Estimates for ideal, clean interfaces

Task: estimate the ML-predicted r2SCAN+rVV10 result for hexagonal SrCuAs (112̄0) covered by orthorhombic IrGe (011) (remark: this method failed a lab check: work of separation).
Answer: work of separation 1.65 J/m²

Task: estimate the ML-predicted r2SCAN+rVV10 result for orthorhombic antiperovskite Sr₃SiO (010) covered by tetragonal Fe₂B (001) (remark: this method failed a lab check: work of separation).
Answer: work of separation 1.91 J/m²

Q: What does ML-predicted r2SCAN+rVV10 give for C15 YRh₂ (111) covered by antifluorite Rh₂P (100)?
A: The work of separation is 4.21 J/m².

Q: What does ML-predicted r2SCAN+rVV10 give for cubic Pd₃Sn (110) covered by orthorhombic V₃B₄ (110)?
A: The work of separation is 3.5 J/m².

Q: What does ML-predicted r2SCAN+rVV10 give for orthorhombic KAs (001) covered by cubic RuAl (100) (remark: this method failed a lab check: work of separation)?
A: The work of separation is 1.88 J/m².

Task: estimate the ML-predicted r2SCAN+rVV10 result for Pm-3m NdCd(100) on P4/nmm WO3(001) (remark: this method failed a lab check: work of separation).
Answer: work of separation 3.88 J/m²

Q: What does ML-predicted r2SCAN+rVV10 give for P6/mmm TaB2(10-11) on I4/mmm TaNi2(110)?
A: The work of separation is 4.36 J/m².

Task: estimate the ML-predicted r2SCAN+rVV10 result for D022 NbGa₃ (101) covered by hexagonal Hf (0001).
Answer: work of separation 3.64 J/m²

Q: What does ML-predicted r2SCAN+rVV10 give for body-centered tetragonal In (101) covered by B2 TbMg (100)?
A: The work of separation is 2.27 J/m².

Task: estimate the ML-predicted r2SCAN+rVV10 result for orthorhombic BaPbO₃ (110) covered by hexagonal Ti₂AlC (0001) (remark: this method failed a lab check: work of separation).
Answer: work of separation 4.74 J/m²

Task: estimate the ML-predicted r2SCAN+rVV10 result for a Pd (001) coating on YTaO₄ (1̄11) (remark: this method failed a lab check: a work of adhesion's change between two substrates).
Answer: work of separation 1.06 J/m²

Task: estimate the ML-predicted r2SCAN+rVV10 result for rhombohedral BiFeO₃ (112̄0) covered by cubic Li₂S (110).
Answer: work of separation 1.65 J/m²

Q: What does ML-predicted r2SCAN+rVV10 give for zinc-blende ZnTe (110) covered by tetragonal Ti₅Te₄ (110) (remark: this method failed a lab check: work of separation)?
A: The work of separation is 0.29 J/m².

Q: What does ML-predicted r2SCAN+rVV10 give for Pnma IrGe(001) on Fm-3m MnS(100) (remark: this method failed a lab check: work of separation)?
A: The work of separation is 1.11 J/m².

Q: What does ML-predicted r2SCAN+rVV10 give for Fm-3m Rh(100) on Pbcm CaNb2O4(100) (remark: this method failed a lab check: work of separation)?
A: The work of separation is 2.39 J/m².

Task: estimate the ML-predicted r2SCAN+rVV10 result for cubic VN (100) covered by cubic PdCu₃ (110).
Answer: work of separation 2.12 J/m²

Q: What does ML-predicted r2SCAN+rVV10 give for CuAu(101) on LaInO3(010) (orthorhombic perovskite structure) (remark: this method failed a lab check: a work of adhesion's change between two substrates)?
A: The work of separation is 1.67 J/m².

Task: estimate the ML-predicted r2SCAN+rVV10 result for cubic ZrRu (100) covered by hexagonal WN (0001).
Answer: work of separation 5.88 J/m²

Q: What does ML-predicted r2SCAN+rVV10 give for cubic LaSb (100) covered by cubic TmMg (100)?
A: The work of separation is 1.61 J/m².

Task: estimate the ML-predicted r2SCAN+rVV10 result for chalcopyrite AgAlTe₂ (103) covered by orthorhombic Pt₂Ge₃ (100) (remark: this method failed a lab check: work of separation).
Answer: work of separation 1.51 J/m²

Task: estimate the ML-predicted r2SCAN+rVV10 result for hcp Os (0001) covered by 1T-PdTe₂ (0001).
Answer: work of separation 2.27 J/m²

Task: estimate the ML-predicted r2SCAN+rVV10 result for a Ce (001) coating on NaF (001) (remark: this method failed a lab check: a work of adhesion's change between two substrates).
Answer: work of separation 0.51 J/m²

Task: estimate the ML-predicted r2SCAN+rVV10 result for cubic BaNbO₃ (110) covered by fcc Pd (111).
Answer: work of separation 1.99 J/m²

Task: estimate the ML-predicted r2SCAN+rVV10 result for orthorhombic PtGe (001) covered by TaN (101̄1) [P6̄m2].
Answer: work of separation 3.57 J/m²

Task: estimate the ML-predicted r2SCAN+rVV10 result for tetragonal WO₃ (001) covered by trigonal Co₂AlSi₂ (011̄1) (remark: this method failed a lab check: work of separation).
Answer: work of separation 1.15 J/m²

Task: estimate the ML-predicted r2SCAN+rVV10 result for bcc K (110) covered by tetragonal TaO₂ (100).
Answer: work of separation 1.11 J/m²

Task: estimate the ML-predicted r2SCAN+rVV10 result for P42/nmc HfO2(001) on I41/a ZrGeO4(001).
Answer: work of separation 2.09 J/m²

Q: What does ML-predicted r2SCAN+rVV10 give for I4/mmm Ca4Bi2O(001) on P3121 GeO2(10-11)?
A: The work of separation is 1.33 J/m².

Q: What does ML-predicted r2SCAN+rVV10 give for a Cu (001) coating on Mo₂C (101) (remark: this method has passed no lab check, and failed one on pairs that react)?
A: The work of separation is 3.23 J/m².

Task: estimate the ML-predicted r2SCAN+rVV10 result for rhombohedral Sr₃P₂O₈ (011̄2) covered by cubic PbTe (110).
Answer: work of separation 0.52 J/m²

Task: estimate the ML-predicted r2SCAN+rVV10 result for Immm Nb3B4(101) on Ibam Ba2ZnAs2(110) (remark: this method failed a lab check: work of separation).
Answer: work of separation 1.85 J/m²

Task: estimate the ML-predicted r2SCAN+rVV10 result for Cmc21 MoP2(111) on R-3m As(0001).
Answer: work of separation 0.73 J/m²